Machine-learning estimates, not calculations

Crystal; Functional; Remark; Result
P4mm BaTiO3(100) on I4/mcm RbN3(001); ML-estimated r²SCAN+rVV10; -; work of separation per unit area 0.7 J m-2
Sn(100)/layered boron nitride-structured BN(0001); ML-estimated r²SCAN+rVV10; this method failed its lab check; interface separation energy 0.3 J m-2
R32 Ni3Se2(01-12) on an I41/amd ThCl4(101) substrate; ML-estimated r²SCAN+rVV10; this method failed a lab check: work of separation; work of separation per unit area 0.3 J m-2
P63/mmc AuSn(10-10) on Im-3m W(110); ML-estimated r²SCAN+rVV10; -; work of separation per unit area 2.9 J m-2
Fm-3m YB12(111) on I4/mmm MoSi2(110); ML-estimated r²SCAN+rVV10; -; work of separation per unit area 4.1 J m-2
Pm-3m TiIr3(100) on a P63/mmc Mg(0001) substrate; ML-estimated r²SCAN+rVV10; -; work of separation per unit area 3.8 J m-2
R-3m Sr3V2O8(0001) on a R-3c AlF3(0001) substrate; ML-estimated r²SCAN+rVV10; -; work of separation per unit area 0.5 J m-2
I4/mmm In(001) on a P4/nmm PbClF(001) substrate; ML-estimated r²SCAN+rVV10; this method failed a lab check: work of separation; work of separation per unit area 0.3 J m-2
Sn(100)/CoSi(001); ML-estimated r²SCAN+rVV10; this method has passed no lab check, and failed one on pairs that react; interface separation energy 1.8 J m-2
Pm-3m HoTl(100) on Fm-3m ScS(100); ML-estimated r²SCAN+rVV10; -; work of separation per unit area 1.9 J m-2
Pm-3m YAg(110) on a P-6m2 TaN(11-20) substrate; ML-estimated r²SCAN+rVV10; -; work of separation per unit area 3.8 J m-2
P63/mmc Ti2GaN(0001) on an Immm Nb3B4(001) substrate; ML-estimated r²SCAN+rVV10; -; work of separation per unit area 4.3 J m-2